Estimates, from a fitted model

It is well established that the ML-estimated hardness of HfO is 17 GPa.
The ML-estimated indentation hardness of Hf₀.₀₇Zr₀.₉₃B₂ (room temperature) is 14.1 GPa.
The ML-estimated microhardness shown by B₁₂Mn is 57 GPa.